These calculated values have been blurred a little, so none is exact

Compound	Space group	System	Theory	Remark	Result
monoclinic zirconium dioxide	-	substitutional Ga on the Zr site adjacent to substitutional Mg on the Zr site	approximate HSE06	the host may rearrange around Ga_Zr–Mg_Zr(0)	binding energy (positive if they attract) (between neutral defects) 0.94 eV
monoclinic HfO2	P21/c	La on Hf's site next to interstitial H	approximate HSE06	-	binding energy (positive if they attract) (Fermi level at mid-gap) 0.03 eV
ordered Hf0.5Zr0.5O2	Pc	substitutional Al on the Zr site adjacent to substitutional C on the O site, atomically ordered alloy	approximate HSE06	-	binding energy (positive if they attract) (Fermi level at the conduction band's bottom) -0.35 eV
wurtzite gallium(III) nitride	-	substitutional S on the N site adjacent to H at an interstitial site	approximate HSE06	-	binding energy (positive if they attract) (S_N(+1) + H_i(-1) → S_N–H_i(0)) 1.22 eV
IGZO	P2/m	indium–oxygen divacancy, atomically ordered alloy	approximate HSE06	-	binding energy (positive if they attract) (v_In(-3) + v_O(+2) → v_In–v_O(-1)) 3.1 eV
cubic diamond (carbon)	-	substitutional Si dopant adjacent to the C self-interstitial	approximate HSE06	-	binding energy (positive if they attract) (Si_C(0) + C_i(0) → Si_C–C_i(0)) 1.31 eV
silicon-I	-	substitutional Pt dopant adjacent to C at an interstitial site	approximate HSE06	Pt_Si–C_i can rearrange into a lower defect	binding energy (positive if they attract) (Pt_Si(-1) + C_i(0) → Pt_Si–C_i(-1)) 1.9 eV
cubic Y2O3	Ia-3	Ca on Y's site next to Ge on Y's site	approximate HSE06	-	binding energy (positive if they attract) (Ca_Y(-1) + Ge_Y(-1) → Ca_Y–Ge_Y(-2)) -0.18 eV
α-quartz silicon dioxide	-	substitutional C on the O site adjacent to substitutional Zr on the Si site	approximate HSE06	C_O–Zr_Si(+3) has rearranged away from the named sites; C_O–Zr_Si(+3) may not be converged	binding energy (positive if they attract) (C_O(+2) + Zr_Si(0) + h⁺ → C_O–Zr_Si(+3)) 2.51 eV
4H-silicon carbide	P6_3mc	substitutional P on the C site adjacent to H at an interstitial site	approximate HSE06	-	binding energy (positive if they attract) (P_C(+1) + H_i(-1) → P_C–H_i(0)) 1.05 eV
θ-aluminum oxide	-	substitutional Mg on the Al site adjacent to H at an interstitial site	approximate HSE06	-	binding energy (positive if they attract) (between neutral defects) 6.12 eV
zinc-blende SiGe	F-43m	Ga on Si's site next to interstitial F, an ordered alloy	approximate HSE06	Ga_Si–F_i(0) can rearrange into a lower defect; Ga_Si–F_i can rearrange into a lower defect; F_i(+1) can rearrange into a lower defect; F_i can rearrange into a lower defect	binding energy (positive if they attract) (Ga_Si(-1) + F_i(+1) → Ga_Si–F_i(0)) 0.28 eV
zircon-type hafnium orthosilicate	-	substitutional Y on the Hf site adjacent to substitutional Y on the Hf site	approximate HSE06	-	binding energy (positive if they attract) (Y_Hf(-1) + Y_Hf(-1) → Y_Hf–Y_Hf(-2)) -0.06 eV
rhombohedral LAO	-	substitutional N on the O site adjacent to an Al vacancy	approximate HSE06	N_O–v_Al(+5) may not be converged; the host may rearrange around v_Al(+2); a lower state of v_Al(+2) may be missing	binding energy (positive if they attract) (N_O(+3) + v_Al(+2) → N_O–v_Al(+5)) 7.19 eV
ZB gallium(III) arsenide	-	substitutional Be on the Ga site adjacent to a Ga antisite on the As site	approximate HSE06	-	binding energy (positive if they attract) (Be_Ga(-1) + Ga_As(0) → Be_Ga–Ga_As(-1)) 0.36 eV
molybdenite (molybdenum disulphide)	P6_3/mmc	substitutional F on the S site adjacent to substitutional O on the S site	approximate HSE06	-	binding energy (positive if they attract) (Fermi level at mid-gap) 0.34 eV
α-quartz germania	-	substitutional Y on the Ge site adjacent to H at an interstitial site	approximate HSE06	the host may rearrange around Y_Ge–H_i(+2); Y_Ge can rearrange into a lower defect; the host may rearrange around Y_Ge(+1)	binding energy (positive if they attract) (Y_Ge(+1) + H_i(+1) → Y_Ge–H_i(+2)) 0.71 eV
wurtzite zinc(II) oxide	P6_3mc	substitutional F on the O site adjacent to substitutional Sn on the Zn site	approximate HSE06	-	binding energy (positive if they attract) (F_O(+1) + Sn_Zn(+1) + e⁻ → F_O–Sn_Zn(+1)) 0.78 eV
zinc blende aluminum arsenide	-	substitutional Si on the Al site adjacent to an Al vacancy	approximate HSE06	Si_Al–v_Al can rearrange into a lower defect; v_Al can rearrange into a lower defect	binding energy (positive if they attract) (Si_Al(+1) + v_Al(-3) → Si_Al–v_Al(-2)) 0.88 eV
C-type scandia	-	substitutional F on the O site adjacent to substitutional N on the O site	approximate HSE06	-	binding energy (positive if they attract) (Fermi level at mid-gap) 0.7 eV
wurtzite BeO	P63mc	interstitial H next to interstitial H	approximate HSE06	-	binding energy (positive if they attract) (Fermi level at the conduction band's bottom) -0.49 eV
bixbyite indium(III) oxide	-	substitutional F on the O site adjacent to substitutional N on the O site	approximate HSE06	-	binding energy (positive if they attract) (F_O(+1) + N_O(+2) → F_O–N_O(+3)) -0.47 eV